ML-r²SCAN+rVV10 and r²SCAN gives Ba2ISb [Fm-3m] a polaronic binding energy of a hole of 32 meV.